Surrogate-model predictions

We ran estimated DFT-HSE06 on the H–Na complex (H_i–Na_In) in bixbyite diindium trioxide (space group Ia-3) and found that its binding energy (isolated defects minus complex) for Na_In (q = -2) + H_i (q = +1) ⇌ (Na_In-H_i) (q = -1) is 1.39 eV.
We ran ML-DFT-HSE06 on the Mg–Lu complex (Mg_Si–Lu_Si) in 4H-carborundum (remark: shallow levels aren't counted) and found that its transition level ε(3−/2−) measured down from the CBM is 1.15 eV.
When diffusion of interstitial Cd in Ge (germanium) (charge state +2) is calculated with ML-DFT-HSE06, the migration barrier is 0.48 eV.
We ran ML-predicted DFT-HSE06 on Re on Ga's site next to Y on Ga's site in wurtzite GaN (space group P63mc) and found that its binding energy (isolated defects minus complex) for Re_Ga (q = +3) + Y_Ga (q = 0) ⇌ (Re_Ga-Y_Ga) (q = +3) is 0.07 eV.
When diffusion of interstitial Au in InP (indium monophosphide) (charge state +1) is calculated with ML-estimated DFT-HSE06, the migration barrier is 0.58 eV.
When the Re–Hf complex (Re_B–Hf_B) in h-boron nitride (space group P6_3/mmc) is calculated with ML-DFT-HSE06 (remark: shallow levels aren't counted), the transition level ε(2−/−) measured from the VBM is 5.42 eV.
When the Fe–vacancy complex (Fe_i–V_Si) in Si (elemental silicon) is calculated with ML-DFT-HSE06 (remark: shallow levels aren't counted), the transition level ε(0/+) measured from the VBM is 0.12 eV.
We ran ML-DFT-HSE06 on Be on C's site next to interstitial Na in C (space group Fd-3m) and found that its binding energy (isolated defects minus complex) for Be_C (q = -1) + Na_i (q = +1) ⇌ (Be_C-Na_i) (q = 0) is 2.31 eV.